crystal; space group; case; theory; remark; result
glassy Te78As19Si3; -; -; ML-HSE06; a learned potential made the glass; estimated electronic gap not counting tail states 1.23 eV
EuMnOS; P63mc; -; ML-HSE06; -; estimated energy band gap 1.69 eV
tetragonal Zr14Sc2NbCuPd14; No. 123; -; ML-r2SCAN; -; unscreened plasma frequency 4.28 eV
monoclinic CuIn; No. 12; Cu vacancy diffusion, path: the easiest; ML-r2SCAN on a learned potential's paths; -; migration energy barrier 1.03 eV